Neural-network predictions for known or invented materials (not first-principles results)

We ran ML-r2SCAN on the Zr3Ta–amorphous HfO2 interface (remark: a learned potential made the glass; this method failed a lab check) and found that its effective gate work function φm,eff is 3.53 eV.

We ran an ML model of the study of a defect (r2SCAN+rVV10, against HSE06's band edges, with one trapped carrier's self-interaction removed) on a boron atom occupying a carbon lattice site (B_C) in KTlCS3 in Cc (remark: further charges may be stable) and found that its defect formation energy E_f (EF at midgap, most favorable chemical potentials) is -0.02 eV.

When NaNi6Ge4 in P-6m2 is calculated with ML-r2SCAN, the predicted band-gap energy is 0.00 eV.

We ran ML-r2SCAN on a dilute Cu impurity in lanthanum (La) in P63/mmc and found that its impurity solution energy relative to its pure element is 0.44 eV.

When the (010) SrCuScS3 surface in Cmcm is calculated with ML-r2SCAN+rVV10, the ionization energy is 2.52 eV.

When a Cu (111) coating on Sr-terminated SrZrO3 (101) (orthorhombic perovskite type) is calculated with ML-r2SCAN+rVV10 with HSE06 band edges, the Ec − EF at the interface is 1.99 eV.

When copper diffusion via vacancies in Y3CuO5 in P-1 (ion charge: 2, path: the easiest) is calculated with ML-HSE06 on a learned potential's paths, the migration barrier Em is 1.49 eV.

When a-Sc2O3–TiO2–SiO2 (26.6 mol% Sc2O3, 40.5 mol% TiO2, 32.9 mol% SiO2) is calculated with ML-r2SCAN (remark: a learned potential made the glass), the predicted bandgap with tail states is 3.24 eV.